Approximate values: calculated results with some random noise added.

Estimated segregation energy (from the interior of In0.5Al0.5As) for Fe_Al, Fe_Ga or Fe_In at the In<sub>0.5</sub>Al<sub>0.5</sub>As/In<sub>0.5</sub>Ga<sub>0.5</sub>As(001) interface (1.44×10¹⁴ atoms/cm²) (approximate HSE06): about -0.1 eV.
In the approximate HSE06 description of F on O's site next to a vacancy of Ge in α-quartz GeO2 (P3121) (remark: F_O–v_Ge can rearrange into a lower defect; v_Ge can rearrange into a lower defect), the binding energy (positive if they attract) (between neutral defects) is 4.08 eV.
For the binding energy (positive if they attract) (Ga_Al(0) + v_N(+3) → Ga_Al–v_N(+3)) of Ga on Al's site next to a vacancy of N in wurtzite AlN (P63mc), approximate HSE06 yields about 0.15 eV.
The value we adopt for the approximate HSE06 metastable transition level below conduction band (+2/+1) of an oxygen-for-phosphorus substitution complexed with a silicon-for-gallium substitution (O<sub>P</sub>–Si<sub>Ga</sub>) in GaP (gallium phosphide) is 1.4 eV.
In the case of Zn replacing Ga or In at the interface of In<sub>0.25</sub>Ga<sub>0.75</sub>As grown on GaAs(001) (1.56×10¹⁴ atoms/cm²), the segregation energy (from the interior of In0.25Ga0.75As) from approximate r²SCAN is about 0.1 eV.
As for Pnma Sb2Se3(100) on I-42d AgInS2(110), the valence offset (film less substrate) with approximate r2SCAN+rVV10 with HSE06 band edges comes out at about 0.20 eV.
If you need the electron barrier from the lower sheet into the upper for LaOCl/PbI<sub>2</sub> bilayer, approximate r2SCAN+rVV10 with HSE06 band edges gives 2.16 eV.
Entry for a substitutional platinum dopant complexed with the carbon interstitial (Pt<sub>Si</sub>–C<sub>i</sub>) in Si (remark: Pt_Si–C_i can rearrange into a lower defect; at or just beyond a band edge in HSE06): approximate r²SCAN transition level above valence band (-1/-2) = 0.86 eV.
Within the approximate r2SCAN+rVV10 with HSE06 band edges approximation, the valence offset (film less substrate) for the Fd-3m Lu<sub>2</sub>Ti<sub>2</sub>O<sub>7</sub>(100)/Pca2<sub>1</sub> ZrO<sub>2</sub>(100) heterojunction takes the value about -0.40 eV.
When C on N's site next to Ca on Ga's site in wurtzite GaN (P63mc) (remark: C_N–Ca_Ga(+4) may not be converged) is treated with approximate r²SCAN, the transition level above valence band (+4/+2) is -0.46 eV.
The approximate HSE06 prediction for the binding energy (positive if they attract) (between neutral defects) of a fluorine-for-oxygen substitution complexed with the hydrogen interstitial (F<sub>O</sub>–H<sub>i</sub>) in antiferrodistortive O<sub>3</sub>SrTi (remark: sensitive to the host's soft mode; the perfect host can distort, which the reference lacks) is -0.2 eV.
